Y5Ta2Nb3O20 (#2) by ML-DFT (r2SCAN) -> static dielectric constant κ 32.4
Zn2SnGeAs4 (#2) by ML-DFT (r2SCAN) -> static dielectric constant κ 15.9